These notes report only estimates from a machine-learned model of what the named methods would give, not calculations or measurements. Some random noise has been added.

At the ML-DFT-r2SCAN level, the segregation energy (dopant energy at the best interface site minus that inside the semiconductor) for the Si_Ge substitutional defect at the Ge(100) face beneath a layer of LaSi2 (ThSi2 type) (remark: an idealized interface) is 0.0 eV.
Note that the ML-DFT-r2SCAN segregation energy per dopant atom for C on the Si sublattice at the TiNi/SiGe(110) interface (remark: an idealized interface) is about -0.7 eV.
For the E_bind (neutral defects, energy cost of separating the pair) for the P(O)–Mn(i) center in alpha-Al2O3, the ML-DFT-HSE06 value is 4.94 eV.
The ML-DFT-r2SCAN best-site segregation energy (interface minus semiconductor interior) for interstitial Ag at the buried interface of amorphous Lu0.8Ti0.2O1.6-covered Si(100) (remark: an idealized interface; a learned potential made the glass) is -0.9 eV.
